Rough figures, taken from calculations and perturbed at random.

Within approximate DFT (r2SCAN), the shift of the band offsets (Ge less Si0.25Ge0.75) for the Ge/Si0.25Ge0.75(001) heterojunction with an interfacial Ge or Si atom replaced by Pb (at a coverage of 0.79 × 10¹⁴ atoms cm⁻²) (remark: the alloy is an ordered stand-in) comes to -0.01 eV.
With the approximate hybrid DFT (HSE06) functional, the shift of the band offsets (In0.5Al0.5As less InP) for Fe substituting for Al or In at the In0.5Al0.5As/InP(001) interface (at a coverage of 1.43 × 10¹⁴ atoms cm⁻²) works out to about 0.0 eV.
According to approximate DFT (r2SCAN), the shift of the band offsets (In0.5Al0.5As less In0.5Ga0.5As) for N in place of As at the interface of In0.5Al0.5As on In0.5Ga0.5As(001) (0.72×10¹⁴ per cm²) equals about 0.0 eV.
Note on B in place of Ga or In at the interface of In0.25Ga0.75As on GaAs(001) (1.56×10¹⁴ per cm²): shift of the band offsets (In0.25Ga0.75As less GaAs) with approximate DFT (r2SCAN) is 0.00 eV.
In the case of P in place of Sb at the interface of InAs on GaSb(001) (1.33×10¹⁴ per cm²), the shift of the band offsets (InAs less GaSb) from approximate DFT (r2SCAN) is about 0.00 eV.
With exchange and correlation described by approximate DFT (r2SCAN), the shift of the band offsets (AlAs less GaAs) for Sc substituting for Al or Ga at the AlAs/GaAs(001) interface (at a coverage of 0.78 × 10¹⁴ atoms cm⁻²) is 0.01 eV.
The shift of the band offsets (Ge less Si) for an interfacial Pb_Ge or Pb_Si defect in the Ge/Si(111) heterostructure (at a coverage of 1.95 × 10¹⁴ atoms cm⁻²), according to approximate DFT (r2SCAN), is -0.03 eV.
The value we adopt for the approximate hybrid DFT (HSE06) shift of the band offsets (In0.5Al0.5As less InP) of Sb substituting for As or P at the In0.5Al0.5As/InP(001) interface (at a coverage of 1.43 × 10¹⁴ atoms cm⁻²) is 0.0 eV.
In this work, the shift of the band offsets (InAs less GaSb) for phosphorus occupying the antimony site at the boundary between the InAs layer and the underlying GaSb(001) (at a coverage of 1.33 × 10¹⁴ atoms cm⁻²) at the approximate DFT (r2SCAN) level is about 0.0 eV.
The predicted shift of the band offsets (InAs less GaSb) for B in place of Ga at the interface of InAs on GaSb(001) (1.33×10¹⁴ per cm²), using approximate DFT (r2SCAN), is 0.01 eV.
For a system consisting of B substituting for Al, Ga or In at the In0.5Al0.5P/In0.5Ga0.5P(001) interface (at a coverage of 1.55 × 10¹⁴ atoms cm⁻²), the approximate hybrid DFT (HSE06) shift of the band offsets (In0.5Al0.5P less In0.5Ga0.5P) is about 0.0 eV.
The shift of the band offsets (In0.5Al0.5As less In0.5Ga0.5As) that approximate hybrid DFT (HSE06) assigns to P in place of As at the interface of In0.5Al0.5As on In0.5Ga0.5As(001) (1.44×10¹⁴ per cm²) is about 0.0 eV.
When B in place of Ga at the interface of InAs on GaSb(001) (0.66×10¹⁴ per cm²) is treated with approximate DFT (r2SCAN), the shift of the band offsets (InAs less GaSb) is 0.01 eV.
The shift of the band offsets (GaP less Si) that approximate DFT (r2SCAN) assigns to O as an interstitial at the interface of GaP on Si(001) (0.84×10¹⁴ per cm²) is about 0.0 eV.
At the approximate DFT (r2SCAN) level, the shift of the band offsets (Al0.25Ga0.75As less GaAs) for bismuth occupying the arsenic site at the boundary between the Al0.25Ga0.75As layer and the underlying GaAs(001) (at a coverage of 0.78 × 10¹⁴ atoms cm⁻²) is -0.01 eV.
System: O as an interstitial at the interface of Si0.75Ge0.25 on Si(001) (1.69×10¹⁴ per cm²) (remark: the alloy is an ordered stand-in; a nearly equal site gives another shift); functional: approximate hybrid DFT (HSE06); shift of the band offsets (Si0.75Ge0.25 less Si): 0.1 eV.
When magnesium occupying the silicon site at the interface of GaP grown on (001)-oriented silicon (at a coverage of 1.69 × 10¹⁴ atoms cm⁻²) is treated with approximate hybrid DFT (HSE06), the shift of the band offsets (GaP less Si) is about 0.49 eV.
